Surrogate-model predictions

monoclinic ZrO$_2$ in No. 14, C$_{\mathrm{i}}$–W$_{\mathrm{Zr}}$ center by estimated HSE06 hybrid DFT → binding energy (positive if they attract) (W_Zr(0) + C_i(0) → W_Zr–C_i(0)) 1.7 eV
BN in No. 194, I hopping between interstitial positions, hexagonal, charge state -1 by estimated HSE06 hybrid DFT → migration barrier 0.34 eV
ZnO, Sb$_{\mathrm{Zn}}$–Na$_{\mathrm{Zn}}$ center by ML-HSE06 hybrid DFT → binding energy (positive if they attract) (Na_Zn(-1) + Sb_Zn(+3) → Na_Zn–Sb_Zn(+2)) 1.41 eV
4H-SiC, Sc$_{\mathrm{Si}}$–Ag$_{\mathrm{Si}}$ center by ML-predicted HSE06 hybrid DFT → binding energy (positive if they attract) (Ag_Si(+1) + Sc_Si(0) → Ag_Si–Sc_Si(+1)) 0.17 eV
AlAs, v$_{\mathrm{As}}$–N$_{\mathrm{As}}$ center by surrogate HSE06 hybrid DFT (remark: shallow levels aren't counted) → transition level below conduction band (+3/+1) 1.79 eV
CdTe, Cd-vacancy-assisted migration of Cd-site K, charge state -3 by ML-HSE06 hybrid DFT → migration barrier 1.65 eV
diamond cubic Si in Fd-3m, Al on Si's site next to interstitial Be by ML-predicted HSE06 hybrid DFT → binding energy (positive if they attract) (Fermi level at the conduction band's bottom) 0.19 eV
monoclinic HfO$_2$, N$_{\mathrm{i}}$–Al$_{\mathrm{Hf}}$ center by surrogate HSE06 hybrid DFT (remark: shallow levels aren't counted) → transition level below conduction band (0/-2) 2.62 eV
AlN, O$_{\mathrm{N}}$–Ni$_{\mathrm{Al}}$ center by surrogate HSE06 hybrid DFT (remark: shallow levels aren't counted) → transition level above valence band (0/-1) 4.12 eV
rutile TiO2 in P42/mnm, interstitial Mn next to interstitial Na by estimated HSE06 hybrid DFT → binding energy (positive if they attract) (Fermi level at the host's own trapped hole's level) -0.03 eV
cubic diamond (C), Si$_{\mathrm{C}}$–Ga$_{\mathrm{C}}$ center by estimated HSE06 hybrid DFT → binding energy (positive if they attract) (Fermi level at the conduction band's bottom) -2.82 eV
InGaZnO$_4$ in No. 10, Zn$_{\mathrm{Ga}}$–I$_{\mathrm{O}}$ center, an ordered alloy by surrogate HSE06 hybrid DFT → binding energy (positive if they attract) (between neutral defects) 3.2 eV
SnO2 in P42/mnm, C migration by the vacancy mechanism, rutile, on Sn's site, paired with a vacancy of Sn, charge -4 by estimated r2SCAN meta-GGA → migration barrier 2.72 eV
Ni, Ni-vacancy-assisted migration of Ni-site Sc by surrogate r2SCAN meta-GGA → migration barrier 1.42 eV
diamond-cubic Ge in Fd-3m, N on Ge's site next to Na on Ge's site by estimated HSE06 hybrid DFT → binding energy (positive if they attract) (N_Ge(+1) + Na_Ge(-1) → N_Ge–Na_Ge(0)) 2.25 eV
corundum (Al$_2$O$_3$), Mo$_{\mathrm{Al}}$–Ag$_{\mathrm{Al}}$ center by ML-HSE06 hybrid DFT → binding energy (positive if they attract) (between neutral defects) 5.61 eV